Ba2Zn2B6O13 (#2), (001) surface plane, from the bulk band edges
functional: ML-hybrid DFT (HSE06)
E_vac − E_VBM: 7.18 eV

Cs3BS3 (R-3c), (10-10) surface, from the bulk band edges
functional: ML-hybrid DFT (HSE06)
E_vac − E_VBM: 4.00 eV

Tl2Zr(PO4)2 (P-3), (01-12) surface, from the bulk band edges
functional: ML-DFT (r2SCAN)
E_vac − E_VBM: 7.05 eV

Gd8Sc2GeO17 (#13), (001) surface plane, from the bulk band edges
functional: ML-DFT (r2SCAN)
E_vac − E_VBM: 5.33 eV

Sr4Ge3O10 (#61), (001) surface plane, from the bulk band edges
functional: ML-hybrid DFT (HSE06)
E_vac − E_VBM: 5.50 eV

MnGeO4 (#31), (001) surface plane, from the bulk band edges
functional: ML-hybrid DFT (HSE06)
E_vac − E_VBM: 8.73 eV

Bi(TeO3)I (#14), (11-2) surface plane, from the bulk band edges
functional: ML-hybrid DFT (HSE06)
E_vac − E_VBM: 6.57 eV

MgSiF6 (#148), (01-12) surface plane, from the bulk band edges
functional: ML-DFT (r2SCAN)
E_vac − E_VBM: 10.89 eV

Ag2NiSnO4 (#10), (10-1) surface plane, from the bulk band edges
functional: ML-hybrid DFT (HSE06)
E_vac − E_VBM: 5.94 eV

Cs2U3TaO12 (P-1), (001) surface, from the bulk band edges
functional: ML-hybrid DFT (HSE06)
E_vac − E_VBM: 4.55 eV

FeBr2·2H2O (#12), (20-1) surface plane, from the bulk band edges
functional: ML-r²SCAN+U+rVV10
E_vac − E_VBM: 6.03 eV

RhBr7 (#62), (011) surface plane, from the bulk band edges
functional: ML-hybrid DFT (HSE06)
E_vac − E_VBM: 7.05 eV

KWSbO6 (#46), (010) surface plane, from the bulk band edges
functional: ML-DFT (r2SCAN)
E_vac − E_VBM: 7.35 eV

M'-HoTaO4, (010) surface plane, from the bulk band edges
functional: ML-hybrid DFT (HSE06)
remark: 4f levels left out
E_vac − E_VBM: 8.80 eV

CaSiN2 (#14), (010) surface plane, from the bulk band edges
functional: ML-DFT (r2SCAN)
E_vac − E_VBM: 4.12 eV

Mn6O7F5 (#1), (111) surface plane, from the bulk band edges
functional: ML-hybrid DFT (HSE06)
E_vac − E_VBM: 7.66 eV

CaNb(AsO4)2 (#12), (11-1) surface plane, from the bulk band edges
functional: ML-hybrid DFT (HSE06)
E_vac − E_VBM: 6.39 eV

Ba9O4Br10 (P4/n), (110) surface, from the bulk band edges
functional: ML-r²SCAN+rVV10
E_vac − E_VBM: 5.70 eV

MgGeP2 (#122), (001) surface plane, from the bulk band edges
functional: ML-r²SCAN+rVV10
E_vac − E_VBM: 5.66 eV

CdGeP2 (#122), (101) surface plane, from the bulk band edges
functional: ML-DFT (r2SCAN)
E_vac − E_VBM: 4.74 eV

CsTa3O6(CO3)2 (#164), (01-12) surface plane, from the bulk band edges
functional: ML-DFT (r2SCAN)
E_vac − E_VBM: 8.04 eV

BaNpO2(PO4)·H2O (#14), (110) surface plane, from the bulk band edges
functional: ML-hybrid DFT (HSE06)
E_vac − E_VBM: 6.89 eV

TlBaScO4 (#62), (001) surface plane, from the bulk band edges
functional: ML-hybrid DFT (HSE06)
E_vac − E_VBM: 5.94 eV

BaPrAuS3 (Cmcm), (010) surface, from the bulk band edges
functional: ML-hybrid DFT (HSE06)
remark: 4f levels left out
E_vac − E_VBM: 3.36 eV

YMoN3 (#40), (010) surface plane, from the bulk band edges
functional: ML-DFT (r2SCAN)
E_vac − E_VBM: 5.93 eV

NiSn(SeO4)2 (#12), (100) surface plane, from the bulk band edges
functional: ML-hybrid DFT (HSE06)
E_vac − E_VBM: 8.72 eV

La3ONSe2 (#12), (101) surface plane, from the bulk band edges
functional: ML-DFT (r2SCAN)
E_vac − E_VBM: 4.58 eV

BaZn2As2 (P-3m1), (10-15) surface, from the bulk band edges
functional: ML-hybrid DFT (HSE06)
E_vac − E_VBM: 3.69 eV

YB3O6 (#15), (010) surface plane, from the bulk band edges
functional: ML-hybrid DFT (HSE06)
E_vac − E_VBM: 8.50 eV

Mo2SiO5 (#70), (001) surface plane, from the bulk band edges
functional: ML-r²SCAN+U
E_vac − E_VBM: 5.55 eV

DyNbO4 (#14), (100) surface plane, from the bulk band edges
functional: ML-DFT (r2SCAN)
remark: 4f levels left out
E_vac − E_VBM: 6.70 eV

Cu3NbTe4 (#215), (100) surface plane, from the bulk band edges
functional: ML-r²SCAN+rVV10
E_vac − E_VBM: 4.51 eV